Estimated by a model fitted to DFT

rutile TiO2, complex of a Co atom at an interstitial site and a Fe_i interstitial; ML-HSE06 (remark: shallow levels aren't counted); +2/+1 thermodynamic level (from VBM) 2.99 eV